Estimated by a model fitted to DFT

With ML-estimated r2SCAN+rVV10, we obtain for ZnPtF$_6$(01$\bar{1}$2) (R$\bar{3}$) grown on AgScO$_2$(0001) (R$\bar{3}$m) a work of separation of 0.7 J m-2.
With ML-estimated r2SCAN+rVV10, we obtain for Pnma NiSi(001) on Fd-3m YIr2(100) a work of separation of 4.59 J m-2.